- tetragonal YSi2(001) deposited on tetragonal OsAl2(001): ML-r²SCAN+rVV10 with HSE06 band edges (remark: this method failed a lab check) electron barrier 0.3 eV
- glassy Sb0.46Te0.13S0.41: ML-r²SCAN with HSE06's shift (remark: a learned potential made the glass; this method failed a lab check) predicted Tauc gap 1.0 eV
- lithium yttrium double molybdate [P-1, No. 2]: ML-r2SCAN static dielectric constant 12
- Ti9VGa2CuN16 [P-1, No. 2]: ML-r2SCAN mean linear thermal expansion at 300 K 9 ppm/K
- Sr2AlBi2Mo2AuO14 [P21/c, No. 14]: ML-HSE06 predicted band gap 3.2 eV
- SnSi2O5 [P21/c, No. 14]: ML-r2SCAN hole mass 4 m_e
- monolayer MoS2 on AuAl2(111): ML-r²SCAN+rVV10 with HSE06 band edges (remark: this method failed a lab check) electron barrier 0.5 eV
- MgNi2O3 [R3m, No. 160], neutral vacancy on the magnesium sublattice, at the Mg-rich extreme: ML-r²SCAN+U formation energy 7.1 eV
- Li4PdMoO6 [C2, No. 5]: ML-r2SCAN electron effective mass 4 m_e
- FeLuF6 [R-3], (11-23) surface: ML-r2SCAN ionization potential 8.4 eV
- LiKCdCl4 [I4mm, No. 107]: ML-r²SCAN+rVV10 electron effective mass 0.5 m_e
- Li4MoO5 [P-1, No. 2], (01-1) surface: ML-r2SCAN ionization potential 5.9 eV
- BiFeO4 [Cmcm, No. 63], (010) surface: ML-r2SCAN work function 6.8 eV
- LaCoGa [Pnma, No. 62], (101) surface: ML-r2SCAN work function 2.5 eV
- Sr2Pd3InGa4 [P-4m2, No. 115]: ML-r2SCAN formation energy -0.7 eV/atom
- glassy Ge0.11Si0.21S0.68: an ML model of a learned potential density 1.8 g/cm³
- Cu3SiIrO6 [C2]: ML-r2SCAN shear modulus 39 GPa
- BeV9HgSe10 [P42nm, No. 102]: ML-TASK predicted band gap 0.1 eV
- La2YTiAl2Ag2 [Pmmm, No. 47]: ML-r2SCAN bulk modulus 63 GPa
- CuGa3As2Te2 [P-4m2, No. 115], magnesium at the gallium position: ML-r²SCAN+rVV10 with HSE06 band edges (remark: further charges may be stable) transition level above valence band (0/-1) 0.0 eV
- junction between SiGe (Ge fraction 0.90625) and AlGaAs (Al fraction 0.4375), pseudomorphic on GaAs(110): ML-HSE06 + spin-orbit coupling (remark: this method failed a lab check) electron barrier from the first layer into the second 0.3 eV
- SrCa3Mg3Cd9In4 [R-3m, No. 166]: ML-r2SCAN formation energy -0.3 eV/atom
- YZr4InGeC3 [P3m1, No. 156]: ML-r2SCAN plasma frequency 3.8 eV
- HfCu2 [Fddd, No. 70], (001) surface: an ML model of the study of adsorption in HSE06 (starting from r²SCAN's structures) adsorption energy of CH3 by HSE06 0.2 eV